Surrogate-model predictions

Compound	Method	Remark	W$_{sep}$ [J m-2]
P4/nmm HfSiS(001) on Fd-3m MgIn2S4(100)	ML-predicted r2SCAN+rVV10	this method failed a lab check: work of separation	0.3
YH$_2$(111) [Fm$\bar{3}$m] deposited on Fe$_4$N(100) [Pm$\bar{3}$m]	ML-predicted r2SCAN+rVV10	-	2.26
Co(111) [Fm$\bar{3}$m] deposited on YPt$_3$(100) [Pm$\bar{3}$m]	ML-predicted r2SCAN+rVV10	-	3.95
NiB(111) [Cmcm] deposited on BaCu$_4$S$_3$(010) [Cmcm]	ML-predicted r2SCAN+rVV10	this method failed a lab check: work of separation	0.64
TiSi$_2$(001) [Cmcm] deposited on Cd(10$\bar{1}$0) [P6$_3$/mmc]	ML-predicted r2SCAN+rVV10	-	1.51
ScSe(100) [Fm$\bar{3}$m] deposited on KHgF$_3$(110) [Pm$\bar{3}$m]	ML-predicted r2SCAN+rVV10	this method failed a lab check: work of separation	3.06
Ru(0001) on N-ended Ta2N(−12−11) (ε-Fe2N structure)	ML-predicted r2SCAN+rVV10	this method has passed no lab check, and failed one on pairs that react	4.46
interface between AgMg(110) and TiO2-terminated SrTiO$_3$(001)	ML-predicted r2SCAN+rVV10	this method failed a lab check: a work of adhesion's change between two substrates	1.29
PaAs$_2$(001) [P4/nmm] deposited on SrBi$_2$Ta$_2$O$_9$(100) [Cmc2$_1$]	ML-predicted r2SCAN+rVV10	this method failed a lab check: work of separation	2.3
Im-3m W(110) on Pnma NiGe(001)	ML-predicted r2SCAN+rVV10	-	3.73
P-3m1 Nd2O3(0001) on P-3m1 Ba5Nb4O15(0001)	ML-predicted r2SCAN+rVV10	-	0.84
LiPd(0001) [P$\bar{6}$m2] deposited on Ca$_2$PI(10$\bar{1}$4) [R$\bar{3}$m]	ML-predicted r2SCAN+rVV10	this method failed a lab check: work of separation	1.3
Ag(100) [Fm$\bar{3}$m] deposited on PbCl$_2$(100) [Pnma]	ML-predicted r2SCAN+rVV10	this method failed a lab check: work of separation	0.39
SrSn(010) [Cmcm] deposited on ScPd$_3$(110) [Pm$\bar{3}$m]	ML-predicted r2SCAN+rVV10	-	2.16
LiI(100) [Fm$\bar{3}$m] deposited on PdSe$_2$(001) [Pbca]	ML-predicted r2SCAN+rVV10	-	0.36
P6/mmm LaGa2(10-11) on Pm-3m YbHg(110)	ML-predicted r2SCAN+rVV10	-	1.88
Ca(001) on Ti-ended PbTiO3(100) (tetragonal perovskite structure)	ML-predicted r2SCAN+rVV10	this method failed a lab check: a work of adhesion's change between two substrates	2.61
P63/mmc Ru(0001) on Pm-3m TbMg(110)	ML-predicted r2SCAN+rVV10	-	3.61
W(110) [Im$\bar{3}$m] deposited on CdBr$_2$(0001) [P6$_3$mc] [4H polytype]	ML-predicted r2SCAN+rVV10	this method failed a lab check: work of separation	0.33
NaErS$_2$(0001) [R$\bar{3}$m] deposited on InSe(0001) [P$\bar{6}$m2]	ML-predicted r2SCAN+rVV10	-	0.24
BaTe$_2$(112) [I4/mcm] deposited on HfO$_2$(10$\bar{1}$) [P2$_1$/c]	ML-predicted r2SCAN+rVV10	-	1.03
ThRh$_3$(111) [Pm$\bar{3}$m] deposited on ScAl$_3$N$_4$(010) [Cm] [wurtzite (11-20)]	ML-predicted r2SCAN+rVV10	this method failed a lab check: work of separation	2.24
Cu$_2$SnTe$_3$(010) [Imm2] deposited on RbSmO$_2$(10$\bar{1}$4) [R$\bar{3}$m]	ML-predicted r2SCAN+rVV10	this method failed a lab check: work of separation	0.58
LaBi(100) [Fm$\bar{3}$m] deposited on TiS$_3$(001) [P2$_1$/m]	ML-predicted r2SCAN+rVV10	this method failed a lab check: work of separation	0.77
In(110) [I4/mmm] deposited on GeS(100) [Pnma]	ML-predicted r2SCAN+rVV10	this method failed a lab check: work of separation	0.46
I4/mcm Ir3Si(001) on Pm-3n V3Si(100)	ML-predicted r2SCAN+rVV10	-	5.81
LaPb$_3$(100) [Pm$\bar{3}$m] deposited on SrY$_2$O$_4$(001) [Pnma]	ML-predicted r2SCAN+rVV10	this method failed a lab check: work of separation	1.1
Cu(111) [Fm$\bar{3}$m] deposited on W(100) [Pm$\bar{3}$n]	ML-predicted r2SCAN+rVV10	-	4.38
C2/m Ta2Te3(20-1) on Pm-3m NdZn(100)	ML-predicted r2SCAN+rVV10	-	1.54
TaIr$_3$(100) [Pm$\bar{3}$m] deposited on SrZrO$_3$(100) [Pm$\bar{3}$m]	ML-predicted r2SCAN+rVV10	this method failed a lab check: work of separation	2.17
Cmmm Nb5B6(010) on Fd-3m Ag2MoO4(110)	ML-predicted r2SCAN+rVV10	this method failed a lab check: work of separation	2.95
Sc$_3$InN(110) [Pm$\bar{3}$m] deposited on ZnTe(110) [F$\bar{4}$3m]	ML-predicted r2SCAN+rVV10	this method failed a lab check: work of separation	1.81